Approximate values: calculated results with some random noise added.

Next is the RuO2 (110)/ZrN (100) interface, where approximate r²SCAN+rVV10 puts the work of separation W_sep at about 4.03 J/m^2.
For the In0.4375Al0.5625As/In0.5Ga0.5As0.3125P0.6875 heterojunction, coherently strained to (110)-oriented GaAs, approximate HSE06 with spin–orbit coupling gives the band offset VBM(In0.4375Al0.5625As) − VBM(In0.5Ga0.5As0.3125P0.6875) as 0.04 eV.
Result for the K0.5Na0.5TaO3/CaHf0.75Ti0.25O3 heterojunction, coherently strained to (001)-oriented CaHf0.75Ti0.25O3, approximate dielectric-dependent hybrid with spin–orbit coupling level, band offset VBM(K0.5Na0.5TaO3) − VBM(CaHf0.75Ti0.25O3): 0.4 eV.
Estimated band offset VBM(BiTeCl) − VBM(LaOBr) for a LaOBr/BiTeCl van der Waals heterostructure (remark: this method failed a lab check: barrier for holes) (approximate r²SCAN+rVV10 with HSE06 band edges): about 0.55 eV.
Q: What is the approximate r2SCAN E_seg at the most stable site for the Pd(Y) alloy at 750 K? A: -0.8 eV.
